1. orthorhombic NdV₂Ge [#40]: ML-DFT-r2SCAN Poisson's ratio ν 0.268